These calculated values have been blurred a little, so none is exact.

In the case of aluminum hopping between interstitial positions in zincblende ZnSe (triply positive) (remark: In r2SCAN a form with the displaced host atom further from the guest, or the host further rearranged, lies up to 0.2 eV below the lowest compact form), the three-dimensional migration energy from approximate HSE06 is 1.57 eV.
Based on approximate HSE06 + spin-orbit coupling, the valence-band edge of InAs₀.₇₅P₀.₂₅ above that of InAs for InAs0.75P0.25/InAs on InAs0.75P0.25(001) is estimated at -0.10 eV.
Approximate r2SCAN+rVV10 with HSE06 band edges | barium hydride iodide (001) (P4/nmm) contacted by Ni₃Sn₄(001) (C2/m) (remark: this method failed a lab check: a barrier's change between two metals on one substrate) | p-type barrier height | 2.30 eV
Within approximate HSE06, the pair binding energy (positive = bound) for neutral defects for Ti on Zr's site next to a vacancy of Zr in monoclinic ZrO2 (P21/c) (remark: the host may rearrange around Ti_Zr–v_Zr(0); Ti_Zr–v_Zr can rearrange into a lower defect; the host may rearrange around v_Zr(0); v_Zr can rearrange into a lower defect) comes to about 0.6 eV.
The approximate r2SCAN value of the E_rel (lowest found at r = 4.76 Å, q = 0, zero at the nearest pair) for Ga on Sn's site next to Sb on Sn's site in rutile SnO2 (P42/mnm) is about 0.1 eV.
The approximate r2SCAN E_m (3D, upper bound) for vanadium hopping between interstitial positions in zircon-type ZrSiO₄ (doubly positive, unpaired electrons: 3) is about 2.72 eV.
We report the approximate r2SCAN migration energy in the (0 0 1) plane for bromine hopping between interstitial positions in wurtzite BeO (singly positive) as 2.38 eV.
The approximate HSE06 impurity segregation energy (interface minus bulk GaN) for interfacial Ge occupying Al or Ga lattice sites in the Al₀.₂₅Ga₀.₇₅N/GaN(0001) heterostructure (2.85×10¹⁴ per cm²) is about 0.06 eV.
